Learned estimates of DFT results for real and hypothetical materials.

ML-r²SCAN + SOC run on C12H16Ag2MgN12O16 (#12) finished: conduction-band spin splitting = 0.0 meV
ML-r²SCAN + SOC run on CaCO3·H2O (#144) finished: conduction-band spin splitting = 0.0 meV
ML-r²SCAN + SOC run on Lu3CuGeSe7 (#173) finished: conduction-band spin splitting = 0.9 meV
ML-r²SCAN + SOC run on Be2SiSnTe8Au4 (#2) finished: conduction-band spin splitting = 5.2 meV
ML-r²SCAN + SOC run on Ba5Ta4O15 (#165) finished: conduction-band spin splitting = 0.0 meV
ML-r²SCAN + SOC run on Tl3IBr2 (#71) finished: conduction-band spin splitting = 0.0 meV
ML-r²SCAN + SOC run on Mg2SBr2 (#166) finished: conduction-band spin splitting = 0.0 meV
ML-r²SCAN + SOC run on KNaZnO2 (#15) finished: conduction-band spin splitting = 0.0 meV